Predictions of a model fitted to DFT for real and hypothetical materials (not calculations).

When Al2TeSe4 (Cmcm) is calculated with ML-r2SCAN, the r2SCAN-calculated gap in the absence of spin-orbit effects is 1.44 eV. When Ba3In3NbSi2O14 (P321) is calculated with ML-HSE06, the reflectivity below the band gap is 0.087. When hexagonal Cs2 O7 Sm2 Sn1 Sr1 (P6_3/mmc) (300 K) is calculated with ML-r2SCAN, the lattice thermal conductivity at a crystallite size of 100 nm is 2.76 W/(m K). We ran ML-r²SCAN+SOC on orthorhombic Cs2 Ga8 Sn3 Te16 (Aem2) and found that its conduction-band spin splitting is 17.8 meV.